Machine-learning estimates, not calculations

formula & method & remark & ideal work of separation (W_sep) [J/m2] \\
\hline
hexagonal WC (112̄0)/cubic CaS (100) stack & ML-estimated r²SCAN+rVV10 & this method failed a lab check: work of separation & 1.19 \\
rhombohedral KBrO₃ (112̄0)/orthorhombic BaNb₂O₆ (010) stack & ML-estimated r²SCAN+rVV10 & - & 0.71 \\
bcc Mo (110)/orthorhombic Pb₂OClF (111) stack & ML-estimated r²SCAN+rVV10 & this method failed a lab check: work of separation & 1.56 \\
P63mc ZnO(10-10) on R-3c InF3(01-12) & ML-estimated r²SCAN+rVV10 & - & 0.87 \\
P-421m BaTe3(100) on R-3m NaErS2(0001) & ML-estimated r²SCAN+rVV10 & - & 0.33 \\
cubic LaNi₂ (100)/loellingite FeAs₂ (101) stack & ML-estimated r²SCAN+rVV10 & this method failed a lab check: work of separation & 2.64 \\
hexagonal LaZn₅ (101̄0)/hcp Lu (101̄0) stack & ML-estimated r²SCAN+rVV10 & - & 2.99 \\
rhombohedral Ni₃S₂ (011̄2)/orthorhombic Cr₃C₂ (001) stack & ML-estimated r²SCAN+rVV10 & - & 3.79 \\